Machine-learning estimates, not calculations

Q: What does surrogate r²SCAN+rVV10 give for Ga (010)/NbN (110) (remark: this method has passed no lab check, and failed one on pairs that react)?
A: The interface separation energy is 2.56 J m-2.

Task: estimate the surrogate r²SCAN+rVV10 result for Tl (0001)/TiSi (210) (remark: this method has passed no lab check, and failed one on pairs that react).
Answer: interface separation energy 1.18 J m-2

Q: What does surrogate r²SCAN+rVV10 give for Pm-3m HfRu(100) on Pm-3m MgPd(110)?
A: The work of separation per unit area is 3.25 J m-2.

Q: What does surrogate r²SCAN+rVV10 give for SrO (100) with a Sr (0001) overlayer (remark: this method failed a lab check: work of separation)?
A: The work of separation per unit area is 0.52 J m-2.

Q: What does surrogate r²SCAN+rVV10 give for K3P (10-10) with a Pd3Sn (110) overlayer (remark: this method failed a lab check: work of separation)?
A: The work of separation per unit area is 1.28 J m-2.

Task: estimate the surrogate r²SCAN+rVV10 result for Pnma Ni2Ge(001) on P-6m2 ZrTe(10-10).
Answer: work of separation per unit area 1.58 J m-2

Task: estimate the surrogate r²SCAN+rVV10 result for In4Te3 (010) with a Cs2HgO2 (001) overlayer.
Answer: work of separation per unit area 0.34 J m-2

Task: estimate the surrogate r²SCAN+rVV10 result for I4/m Ba2CaWO6(110) on F-43m GaAs(100).
Answer: work of separation per unit area 1.51 J m-2

Task: estimate the surrogate r²SCAN+rVV10 result for Mg(0001) on NbSi2(0001) (C40 structure) (remark: this method has passed no lab check, and failed one on pairs that react).
Answer: interface separation energy 2.07 J m-2

Q: What does surrogate r²SCAN+rVV10 give for MoSe2 (0001) with a hexagonal CdSe (0001)B overlayer?
A: The work of separation per unit area is 0.32 J m-2.

Task: estimate the surrogate r²SCAN+rVV10 result for KInTe2 (110) with an Ag4SiO4 (111) overlayer.
Answer: work of separation per unit area 0.95 J m-2

Q: What does surrogate r²SCAN+rVV10 give for orthorhombic BaTiO3 (100) with a PdS (001) overlayer?
A: The work of separation per unit area is 1.04 J m-2.